Properties predicted by machine learning.

Bi5Rh2Se12 (C2/m, #12)
functional: ML-r2SCAN meta-GGA
bandwidth of hyperbolic dispersion: 0.03 eV

Rh5AuP2 (Immm, #71)
functional: ML-r2SCAN meta-GGA
bandwidth of hyperbolic dispersion: 0.00 eV

Zr18Co7Ge3AsP6 (R3, #146)
functional: ML-r2SCAN meta-GGA
bandwidth of hyperbolic dispersion: 0.00 eV

Hf14Ti16AlZn16 (P-3, #147)
functional: ML-r2SCAN meta-GGA
bandwidth of hyperbolic dispersion: 0.00 eV